ZrPd3/6H-SiC(0001) contact | ML-r2SCAN with HSE06 band edges (remark: this method failed a lab check) | electron barrier 1.3 eV
Pd2As/Si(111) contact | ML-r2SCAN with HSE06 band edges (remark: this method failed a lab check) | electron barrier 0.6 eV
ScB12 on F-terminated diamond(110) | ML-r2SCAN with HSE06 band edges (remark: this method failed a lab check) | electron barrier 0.8 eV
SrGe/CdZnTe2(001) contact | ML-r2SCAN with HSE06 band edges (remark: this method failed a lab check) | electron barrier 0.1 eV
MoAl5 on ZnS(001) | ML-r2SCAN with HSE06 band edges (remark: this method failed a lab check) | electron barrier 1.0 eV
ScPt3/CdZnTe2(110) contact | ML-r2SCAN with HSE06 band edges (remark: this method failed a lab check) | electron barrier 0.6 eV
Yb/O-terminated diamond(111) contact | ML-r2SCAN with HSE06 band edges (remark: this method failed a lab check) | electron barrier 4.3 eV
ScB12/InP(100) contact | ML-r2SCAN with HSE06 band edges (remark: this method failed a lab check) | electron barrier 0.1 eV
RhBi/3C-SiC(100) contact | ML-r2SCAN with HSE06 band edges (remark: this method failed a lab check) | electron barrier 0.8 eV
Ti3AlC2/β-Ga2O3(100) contact | ML-r2SCAN with HSE06 band edges (remark: this method failed a lab check) | electron barrier 0.0 eV
ZrRh3 on ZnO(000-1) | ML-r2SCAN with HSE06 band edges (remark: this method failed a lab check) | electron barrier 0.0 eV
Sr on GaN(000-1) | ML-r2SCAN with HSE06 band edges (remark: this method failed a lab check) | electron barrier 1.6 eV
Sr/O-terminated diamond(110) contact | ML-r2SCAN with HSE06 band edges (remark: this method failed a lab check) | electron barrier 3.4 eV
RhPb2/GaN(0001) contact | ML-r2SCAN with HSE06 band edges (remark: this method failed a lab check) | electron barrier 0.6 eV
Er5Si3/c-BN(110) contact | ML-r2SCAN with HSE06 band edges (remark: this method failed a lab check; 4f levels left out) | electron barrier 2.7 eV
TiNi2Ga/O-terminated diamond(100) contact | ML-r2SCAN with HSE06 band edges (remark: this method failed a lab check) | electron barrier 3.0 eV
Ta2B/α-Ga2O3(11-20) contact | ML-r2SCAN with HSE06 band edges (remark: this method failed a lab check) | electron barrier 0.2 eV
ScAl3/AlP(001) contact | ML-r2SCAN with HSE06 band edges (remark: this method failed a lab check) | electron barrier 0.4 eV
Ni2In3/H-terminated diamond(111) contact | ML-r2SCAN with HSE06 band edges (remark: this method failed a lab check) | electron barrier 4.8 eV
ErGa2/Si(100) contact, with Pt segregation | ML-r2SCAN with HSE06 band edges (remark: this method failed a lab check; 4f levels left out) | electron barrier 0.3 eV
PdCu3/6H-SiC(0001) contact | ML-r2SCAN with HSE06 band edges (remark: this method failed a lab check) | electron barrier 1.4 eV
Ta2AlC/N-terminated diamond(110) contact | ML-r2SCAN with HSE06 band edges (remark: this method failed a lab check) | electron barrier 2.4 eV
Ru2Si/4H-SiC(0001) contact | ML-r2SCAN with HSE06 band edges (remark: this method failed a lab check) | electron barrier 1.3 eV
NbAu2/ZnO(0001) contact | ML-r2SCAN with HSE06 band edges (remark: this method failed a lab check) | electron barrier -0.8 eV